LiScSi$_{2}$O$_{6}$ clinopyroxene [No. 14] / ML-r²SCAN / estimated bandgap energy: 5.66 eV
Cs$_{2}$CdBr$_{2}$Cl$_{2}$ [No. 139] / ML-HSE / estimated bandgap energy: 4.07 eV
MgZr$_{2}$Cl$_{10}$ [No. 141] / ML-r2SCAN+rVV10 / electron effective mass m*: 4.1 m_e
Ba$_{6}$As$_{2}$NS [No. 14] / ML-r2SCAN+rVV10 / estimated bandgap energy: 0.00 eV
ScTiIr$_{2}$Cu$_{2}$Al$_{2}$ [No. 115] / ML-r²SCAN / bulk elastic modulus: 176 GPa
PtSnO [P42/mmc] / ML-r2SCAN+rVV10 / formation energy from the elements: -0.94 eV/atom
β-In$_{0.25}$Al$_{0.75}$GaO$_{3}$/β-Al$_{0.5}$In$_{0.25}$Ga$_{1.25}$O$_{3}$ heterojunction, coherently strained to (001)-oriented β-Ga$_{2}$O$_{3}$ / an ML model of a dielectric-dependent hybrid + spin-orbit coupling (remark: this method failed a lab check) / conduction band offset E$_{c}$(β-Al$_{0.5}$In$_{0.25}$Ga$_{1.25}$O$_{3}$) − E$_{c}$(β-Al$_{0.75}$In$_{0.25}$GaO$_{3}$): -0.24 eV
fcc gallium, Ga$_\text{i}$ migration, path: the easiest / ML-r2SCAN on a learned potential's paths / diffusion energy barrier: 0.01 eV
P21/c La2SiO5(100) on Pnma LaYO3(110) / ML-r2SCAN+rVV10 with HSE06 band edges / valence band offset E$_{v}$(La$_{2}$SiO$_{5}$) − E$_{v}$(LaYO$_{3}$): -0.57 eV
Zr (zirconium) [No. 194], nickel dissolved at low concentration / ML-r²SCAN / dissolution energy from the elemental solute: 0.60 eV
Ti$_{2}$VN$_{3}$ [No. 12], (10$\bar{1}$) facet / ML-r²SCAN / surface energy: 1.45 J m-2
Rb2GaAs2 [Cmcm] / ML-r2SCAN+rVV10 / estimated bandgap energy: 0.83 eV